Predictions of a model fitted to DFT (not calculations):

ML-r2SCAN with HSE06 band edges gives Cu on Li's site in Li2CuVS4 [P-42m] (remark: further charges may be stable) a (0/-) acceptor level above the valence band of 2.43 eV.

ML-DD-RSH-CAM predicts that a Li-on-Zn substitution in Zn2As2O7 [C2/c] (remark: further charges may be stable) has a (0/-) acceptor level above the valence band of 2.39 eV.

ML-hybrid DFT (HSE06) predicts that an Al-on-Si antisite in ABW-type RbAlSiO4 (remark: further charges may be stable) has a (0/-) acceptor level above the valence band of 1.35 eV.

ML-r2SCAN with HSE06 band edges predicts that an In-on-P antisite in Sr3In2P4 [C222] (remark: further charges may be stable) has a (0/-) acceptor level above the valence band of 0.81 eV.

ML-r2SCAN with HSE06 band edges predicts that a Sr-on-Ag substitution in YAgS2 [Pnma] (remark: further charges may be stable) has a (0/-) acceptor level above the valence band of 2.71 eV.

ML-r2SCAN with HSE06 band edges gives a Nb-on-S substitution in Mg3VS4 [P-43m] (remark: further charges may be stable) a (0/-) acceptor level above the valence band of 2.09 eV.

ML-r2SCAN+rVV10 with HSE06 band edges predicts that a S-on-F substitution in BaSb2F12 [P-1] (remark: further charges may be stable) has a (0/-) acceptor level above the valence band of 5.87 eV.

ML-hybrid DFT (HSE06) gives a Mn-on-Zr substitution in ZrO2 [P2_1/c] (remark: further charges may be stable) a (0/-) acceptor level above the valence band of 1.88 eV.

ML-r2SCAN+rVV10 with HSE06 band edges predicts that Se on I's site in AsI3 [R-3] (remark: further charges may be stable) has a (0/-) acceptor level above the valence band of 0.81 eV.

ML-DD-RSH-CAM predicts that a N-on-S substitution in MgZnSeS [R3m] (remark: further charges may be stable) has a (0/-) acceptor level above the valence band of 0.68 eV.

ML-r2SCAN with HSE06 band edges gives Ni on O's site in Cu2ScGaO4 [P-3m1] (remark: further charges may be stable) a (0/-) acceptor level above the valence band of 1.64 eV.

ML-DD-RSH-CAM gives Ag vacancy in CaYAgSe3 [Cmcm] (remark: further charges may be stable) a (0/-) acceptor level above the valence band of 0.06 eV.

ML-r2SCAN+rVV10 with HSE06 band edges predicts that a Co-on-Mo substitution in MoS2 [R3m] (remark: further charges may be stable) has a (0/-) acceptor level above the valence band of 0.47 eV.

ML-hybrid DFT (HSE06) gives a Be vacancy in Be2AlO2N [Cmc2_1] (remark: further charges may be stable) a (0/-) acceptor level above the valence band of 1.58 eV.

ML-hybrid DFT (HSE06) gives a Sm vacancy in Cs2LaSm5U2S14 [Pmma] (remark: further charges may be stable; 4f levels left out) a (0/-) acceptor level above the valence band of 0.59 eV.

ML-DD-RSH-CAM gives a Fe-on-Er substitution in KErCdTe3 [Cmcm] (remark: further charges may be stable; 4f levels left out) a (0/-) acceptor level above the valence band of 0.48 eV.